Q: What does ML-DFT (r2SCAN) give for ILuO<sub>4</sub>W(10-1) surface [P-1, No. 2]?
A: The IP is 6.62 eV.

Task: estimate the ML-DFT (r2SCAN) result for amorphous Hf44Zr36Si20 oxynitride with 13% N (remark: a learned potential made the glass).
Answer: static dielectric constant 18.2

Task: estimate the ML-r²SCAN+rVV10 with HSE06 band edges result for a Li dopant on a Zn site (LiZn) in HgTe<sub>4</sub>Zn<sub>3</sub> [Pmn2<sub>1</sub>, No. 31] (in the growth regime where the defect forms most readily) (remark: further charges may be stable).
Answer: E<sub>form</sub> (E<sub>F</sub> at midgap) -0.10 eV

Task: estimate the ML-G0W0 with spin-orbit coupling result for Ca<sub>2</sub>MoO<sub>4</sub> [Fd-3m, No. 227].
Answer: predicted E<sub>g</sub> 2.75 eV

Q: What does ML-r²SCAN+rVV10, without spin-orbit coupling, over all directions give for BiClO<sub>4</sub>PbPt [P2<sub>1</sub>/c, No. 14]?
A: The conduction-band effective mass is 0.62 m0.

Q: What does an ML model of a dielectric-dependent hybrid + spin-orbit coupling give for the AgNbO<sub>3</sub>–KNbO<sub>3</sub> heterointerface on GdScO<sub>3</sub>(001) (remark: this method failed a lab check)?
A: The barrier height for electrons going from the first layer to the second layer is -0.02 eV.

Q: What does ML-r²SCAN+rVV10 with HSE06 band edges give for Ag(111) on GeO2(0001) (quartz structure)?
A: The Schottky barrier Φ<sub>n</sub> is 0.30 eV.

Task: estimate the ML-r²SCAN+U result for Mn2MoF7 [Cc] (at 300 K).
Answer: lattice thermal conductivity without isotope scattering 1.86 W/m·K

Q: What does ML-r²SCAN+rVV10 give for amorphous 70.1TiO<sub>2</sub>–17.5Al<sub>2</sub>O<sub>3</sub>–12.3Ta<sub>2</sub>O<sub>5</sub> (mol%) (remark: a learned potential made the glass)?
A: The Young's modulus is 123 GPa.

Q: What does ML-DFT (r2SCAN) give for Cl<sub>7</sub>NbTeTh [P2<sub>1</sub>/c, No. 14]?
A: The hole effective mass m<sub>p</sub>* is 7.6 m0.

Q: What does ML-hybrid DFT (HSE06) give for a Sb dopant on a Te site (SbTe) in ScSiTe<sub>3</sub> [P-31m, No. 162] (remark: further charges may be stable)?
A: The (0/1-) thermodynamic transition level above the valence band edge is 0.55 eV.

Q: What does ML-r²SCAN+rVV10 give for a stack of two Mn<sub>2</sub>SbTe<sub>2</sub> monolayers (remark: this method failed a lab check)?
A: The work of separation is 0.441 J m⁻².